According to ML-r2SCAN+rVV10, amorphous Hf40Pb25La21Te14 oxide (remark: a learned potential made the glass) has a density of 7.71 g/cm³.
According to ML-r2SCAN+rVV10, a-Nb-Bi-Al-O (cation ratio Nb:Bi:Al = 57:22:21) (remark: a learned potential made the glass) has a density of 5.18 g/cm³.
According to ML-r2SCAN+rVV10, a-Ta-W-Ge-O (cation ratio Ta:W:Ge = 49:34:17) (remark: a learned potential made the glass) has a density of 6.05 g/cm³.
At the ML-r2SCAN+rVV10 level, a-Sn-In-Ti-O (cation ratio Sn:In:Ti = 46:28:26) (remark: a learned potential made the glass) shows a density of 6.08 g/cm³.